Machine-learning estimates, not calculations

Crystal; Space group; System; Method; Remark; Result
4H-SiC; P63mc; N on Si's site next to Sc on Si's site; surrogate HSE06; shallow levels aren't counted; acceptor ionization energy (0/-1) 2.39 eV
hafnium oxide; Pca21; barium–calcium complex (Ba_Hf–Ca_Hf); ML-HSE06; shallow levels aren't counted; (0/-2) CTL above the VBM 1.44 eV
h-boron nitride; P63/mmc; chlorine–oxygen complex (Cl_i–O_i); surrogate HSE06; shallow levels aren't counted; (+1/-1) CTL above the VBM 2.02 eV
bixbyite In2O3; Ia-3; P on In's site next to Ti on In's site; surrogate HSE06; shallow levels aren't counted; (+3/+1) CTL above the VBM 2.3 eV
rutile TiO2; P42/mnm; Cu on Ti's site next to Si on Ti's site; ML-HSE06; shallow levels aren't counted; (+1/0) CTL above the VBM 0.41 eV
α-Al2O3; R-3c; I on O's site next to interstitial O; ML-predicted HSE06; shallow levels aren't counted; (+1/-1) CTL above the VBM 3.8 eV
zinc-blende gallium phosphide; F-43m; cadmium-on-gallium substitution neighboring the vanadium interstitial; ML-HSE06; shallow levels aren't counted; acceptor ionization energy (0/-1) 2.07 eV
diamond cubic silicon; -; substitutional indium impurity neighboring the vanadium interstitial; surrogate HSE06; shallow levels aren't counted; (+1/0) CTL above the VBM 0.85 eV
wurtzite ZnO; P63mc; Mo on Zn's site next to Si on Zn's site; ML-predicted HSE06; shallow levels aren't counted; (+5/+4) CTL above the VBM 0.44 eV
rutile germanium dioxide; P42/mnm; sulfur–beryllium complex (S_O–Be_i); ML-predicted HSE06; shallow levels aren't counted; (+4/+2) CTL above the VBM 0.31 eV
romarchite (tin monoxide); -; cadmium–indium complex (Cd_Sn–In_Sn); ML-HSE06; shallow levels aren't counted; acceptor ionization energy (0/-1) 0.12 eV
zinc-blende InP; F-43m; Cd on In's site next to interstitial Cl; ML-predicted HSE06; shallow levels aren't counted; (0/-2) CTL above the VBM 1.23 eV
hexagonal lanthanum oxide; P-3m1; nitrogen–sodium complex (N_O–Na_La); ML-HSE06; shallow levels aren't counted; (-2/-3) CTL above the VBM 2.79 eV
monoclinic zirconia; -; tungsten–chlorine complex (W_Zr–Cl_i); ML-HSE06; shallow levels aren't counted; acceptor ionization energy (0/-1) 3.78 eV
alpha-quartz SiO2; P3221; C on O's site next to Cu on Si's site; estimated HSE06; shallow levels aren't counted; (+2/+1) CTL above the VBM 2.01 eV
2H-tungsten diselenide; -; indium–strontium complex (In_W–Sr_W); ML-estimated HSE06; shallow levels aren't counted; (+1/0) CTL above the VBM 0.06 eV